Estimates from a network trained on simulations for known or invented materials (not simulated directly)

When the V_F defect in RbEu3F10 (Fm-3m) is calculated with ML-HSE (remark: further charges may be stable), the transition level above valence band (0/-1) is 5.66 eV.
When the Rh(110) (Fm-3m)/B(01-12) (R-3m) interface, lattice match 2 is calculated with ML-r²SCAN+rVV10 (remark: this method failed a lab check), the work of separation is 4.38 J/m².
When Mg2CaAl2N4 (C2/m) is calculated with ML-r²SCAN, the static permittivity is 13.4.
We ran ML-r²SCAN with hybrid band edges on amorphous Zn0.9Zr0.1O1.1 on Ge (remark: a learned potential made the glass; this method failed a lab check) and found that its electron barrier is 0.35 eV.
We ran ML-HSE on K2Sc2ZrSe6 (C2/m) and found that its estimated band gap is 1.91 eV.
We ran ML-r²SCAN+rVV10 on Sn2Si15 (P2221) (at 300 K) and found that its isotopically pure lattice thermal conductivity is 17.7 W/(m K).
When YSnF7 (P21) is calculated with ML-r²SCAN+rVV10, the estimated band gap is 6.09 eV.
We ran ML-r²SCAN+rVV10 on Al2SnTe (I-42d) (temperature: 300) and found that its mean lattice thermal conductivity with one isotope of each element at 300 K by the Boltzmann equation in r2SCAN is 19.0 W/(m K).
When a TaIr3(100) (Pm-3m)/BiAlO3(11-20) (R3c) stack is calculated with ML-r²SCAN+rVV10 with HSE06 band edges (remark: this method failed a lab check), the electron barrier is 1.05 eV.
When the Tl(10-10)/ML MoSe2 contact is calculated with ML-r²SCAN+rVV10, the unrelaxed work of separation is 0.43 J/m².
When YBeB3O7 (Pc) is calculated with ML-r²SCAN, quasi-harmonic to first order, the mean linear thermal expansion at 300 K by r2SCAN is 5.6 10⁻⁶/K.
We ran ML-r²SCAN on melt-quenched amorphous Fe65Nb15P20 (remark: a learned potential made the glass) and found that its formation energy is -0.17 eV/atom.
We ran ML-r²SCAN+rVV10 on C16H8Br3Cu2N4S4I4 (P-1) and found that its shear modulus is 5.7 GPa.
We ran ML-GGA-PBEsol on Ni2ZnGe3 (Im-3m) and found that its bulk modulus is 125 GPa.
We ran ML-HSE06 + SOC on ZnO/In0.3125Al0.4375Ga0.25N on ZnO(0001) (remark: this method failed a lab check) and found that its hole barrier from the first layer into the second is 0.01 eV.
When the β-Ga2O3/β-Al1.5In0.5O3 heterojunction, strained to β-In0.25Ga1.75O3 (−201) is calculated with an ML model of a dielectric-dependent hybrid + SOC (remark: this method failed a lab check), the electron barrier from the first layer into the second is 1.08 eV.
When B3O3N (P63/m) is calculated with ML-HSE, the estimated band gap is 6.42 eV.
When ThZn4NiAu (10-10) (P-3) is calculated with ML-r²SCAN, the surface energy is 1.21 J/m2.
We ran ML-r²SCAN+rVV10 with HSE06 band edges on RbDyS2(11-20) (R-3m)/MgI2(0001) (P-3m1) (remark: 4f levels left out) and found that its valence offset (film less substrate) is 1.60 eV.
When O vacancy in BaPdWO6 (P312) is calculated with ML-r²SCAN with HSE06 band edges (remark: further charges may be stable), the transition level above valence band (+1/0) is 1.65 eV.
When glassy 45SrO-44SiO2-11HfO2 (mol%) is calculated with ML-r²SCAN+rVV10 (remark: a learned potential made the glass), the density is 4.21 g/cm³.
When K2Na4Hg3As3Br18 (100) (P4mm) is calculated with ML-r²SCAN+rVV10, the surface energy is 0.20 J/m2.
When the neutral V_Mg defect in CeMg2 (Fd-3m) (Mg-rich) is calculated with ML-r²SCAN, the defect formation energy is 1.38 eV.
We ran ML-r²SCAN, with HSE06's ε∞ on CsNdMnS3 (Cmcm) and found that its static permittivity is 10.1.